The numbers that follow are not calculations or measurements: all are machine-learned estimates of what the specified method would give. Some random noise has been added.

Density functional theory with estimated DFT-r2SCAN puts the relaxed work of adhesion for Ba(110) in contact with TiN(110) across an interface containing phosphorus at an areal density of 7.9 nm^-2 (remark: not checked against measurements) at 0.99 J m⁻².
Note that the estimated DFT-HSE06 E_b for neutral defects (positive means attraction) for the Li–Sc complex (Li_i–Sc_i) in cubic diamond (carbon) is 3.00 eV.
For the v_Ga–Cr_Ga center in wurtzite gallium(III) nitride (P6_3mc, no. 186), we find the estimated DFT-HSE06 binding energy (positive if they attract) (between neutral defects) to be about 1.7 eV.
Estimated DFT-r2SCAN predicts the relaxed film-substrate work of separation for the interface between W(110) and HfC(001) containing hydrogen at 0.17 monolayer coverage (remark: not checked against measurements) to be about 2.65 J m⁻².
The value we adopt for the estimated DFT-r2SCAN bulk-to-interface segregation energy of the Ni_i defect at the interface of Si(001) with an overlayer of HfGe (FeB type) (remark: an idealized interface) is -3.0 eV.
